- LiCuWO4 in Ima2: ML-r2SCAN+rVV10 estimated min. direct gap 1.56 eV
- ScY3Mg6 in P21/m: ML-DFT (r2SCAN) N(EF) 0.76 per eV per atom